{"compound": "Cs3KRe2N6", "space_group": "Aem2", "system": "interstitial Cs, in the growth that favours it most", "method": "ML-r2SCAN with HSE06 band edges", "remark": "further charges may be stable", "formation energy with Fermi level in mid gap [eV]": 0.63}
{"compound": "non-crystalline boron aluminum silicon oxide (Al/(B+Al+Si) = 0.3, Si/(B+Al+Si) = 0.24)", "method": "ML-r2SCAN", "remark": "a learned potential made the glass", "static dielectric constant": 4.52}
{"compound": "cubic ZnBe3Se4", "space_group": "P-43m", "system": "substitutional Cu on the Zn site, in the growth that favours it most", "method": "ML-r2SCAN with HSE06 band edges", "remark": "further charges may be stable", "formation energy with Fermi level in mid gap [eV]": -0.21}
{"compound": "Ta2Ni/GaP (110) Schottky junction", "method": "ML-r2SCAN", "interface energy [J/m²]": 0.60}
{"compound": "R-3m Sr3P2O8 (01-12) with a Fd-3m Lu2Sn2O7 (110) overlayer", "method": "ML-r2SCAN+rVV10 with HSE06 band edges", "valence offset (film less substrate) [eV]": 0.40}
{"compound": "orthorhombic Cs3SbSeS3", "space_group": "Cmc2_1", "system": "(010) slab", "method": "ML-r2SCAN", "surface energy [J/m²]": 0.15}
{"compound": "hexagonal GeSn4", "space_group": "P6/mmm", "system": "(10-10) slab", "method": "ML-r2SCAN", "work function [eV]": 4.23}
{"compound": "β-W", "system": "magnesium dissolved at low concentration", "method": "ML-r2SCAN", "heat of solution from its element [eV]": 1.41}
{"compound": "monoclinic GeSe2", "space_group": "P2_1/c", "system": "substitutional Sb on the Ge site", "method": "ML-r2SCAN+rVV10 with HSE06 band edges", "remark": "further charges may be stable", "transition level above valence band (+1/0) [eV]": 1.12}
{"compound": "non-crystalline SiAlON (30.1 at.% Si, 5.3 at.% Al, 57.5 at.% O and 7.1 at.% N)", "method": "ML-r2SCAN", "remark": "a learned potential made the glass", "static dielectric constant": 4.64}
{"compound": "Mo (110) deposited on GaN (10−10) (wurtzite type)", "method": "ML-r2SCAN+rVV10", "remark": "this method failed a lab check", "work of separation [J/m²]": 2.97}
{"compound": "NdAsO3", "space_group": "P21/m", "method": "ML-r2SCAN+rVV10", "energy of formation [eV per atom]": -2.68}